## trigonal Y4MgTe7 (P-3m1)
ML-r2SCAN+rVV10 shifted to the HSE06 gap results
onset of direct absorption at 10 per μm: 2.51 eV

## monoclinic CsYGeTe3 (P21/m)
ML-r2SCAN+rVV10 shifted to the HSE06 gap results
onset of direct absorption at 10 per μm: 1.93 eV

## orthorhombic calcium aluminum pentahydride (Pna21)
ML-r2SCAN shifted to the HSE06 gap results
onset of direct absorption at 10 per μm: 4.78 eV

## C3H7CdCl2BrO2 (P-1)
ML-r2SCAN+rVV10 shifted to the HSE06 gap results
onset of direct absorption at 10 per μm: 6.18 eV

## monoclinic Rb4GeO4 (P21/c)
ML-r2SCAN shifted to the HSE06 gap results
onset of direct absorption at 10 per μm: 5.59 eV

## Ag2PdTeO6 (P-31c)
ML-r2SCAN shifted to the HSE06 gap results
onset of direct absorption at 10 per μm: 2.24 eV

## C2H9Cl2NPtO4 (P21)
ML-r2SCAN+U+rVV10 shifted to the HSE06 gap results
onset of direct absorption at 10 per μm: 4.53 eV

## monoclinic NpSe3 (P21/m)
ML-r2SCAN+rVV10 shifted to the HSE06 gap results
onset of direct absorption at 10 per μm: 1.55 eV

## orthorhombic Ba5Sn2As6 (Pbam)
ML-r2SCAN+rVV10 shifted to the HSE06 gap results
onset of direct absorption at 10 per μm: 1.86 eV

## orthorhombic K2Zn2PdO4 (Pbam)
ML-r2SCAN+U shifted to the HSE06 gap results
onset of direct absorption at 10 per μm: 4.04 eV

## tetragonal RbLa5O5Te3 (P4/nmm)
ML-r2SCAN shifted to the HSE06 gap + SOC results
onset of direct absorption at 10 per μm: 3.33 eV

## orthorhombic CdBiCrSe4 (Imma)
ML-r2SCAN shifted to the HSE06 gap results
onset of direct absorption at 10 per μm: 2.05 eV

## triclinic C13H18Nb2O6 (P-1)
ML-r2SCAN+rVV10 shifted to the HSE06 gap results
onset of direct absorption at 10 per μm: 3.93 eV

## monoclinic MgMn2FeCl8 (C2/m)
ML-r2SCAN+U+rVV10 shifted to the HSE06 gap results
onset of direct absorption at 10 per μm: 5.50 eV

## As3O5 (Cc)
ML-r2SCAN shifted to the HSE06 gap results
onset of direct absorption at 10 per μm: 5.03 eV

## monoclinic NaPaTiO5 (C2/c)
ML-r2SCAN shifted to the HSE06 gap results
onset of direct absorption at 10 per μm: 5.95 eV

## triclinic KRb2AgTe2F12 (P-1)
ML-r2SCAN shifted to the HSE06 gap results
onset of direct absorption at 10 per μm: 6.23 eV

## triclinic thallium tetrachloroaurate (P-1)
ML-r2SCAN+U+rVV10 shifted to the HSE06 gap results
onset of direct absorption at 10 per μm: 2.89 eV

## monoclinic C10H16Sb2Mo4N2O22 (C2)
ML-r2SCAN+U+rVV10 shifted to the HSE06 gap results
onset of direct absorption at 10 per μm: 4.05 eV

## KAgS (P4/nmm)
ML-r2SCAN+rVV10 shifted to the HSE06 gap results
onset of direct absorption at 10 per μm: 3.29 eV

## Na2S3 (Cmcm)
ML-r2SCAN+rVV10 shifted to the HSE06 gap results
onset of direct absorption at 10 per μm: 3.06 eV

## monoclinic AgCuF3 (C2/c)
ML-r2SCAN shifted to the HSE06 gap results
onset of direct absorption at 10 per μm: 3.79 eV

## Y3NBr6 (Pbca)
ML-r2SCAN+rVV10 shifted to the HSE06 gap results
onset of direct absorption at 10 per μm: 4.83 eV

## tetragonal Sr3In2P4 (I41/amd)
ML-r2SCAN+rVV10 shifted to the HSE06 gap results
onset of direct absorption at 10 per μm: 2.50 eV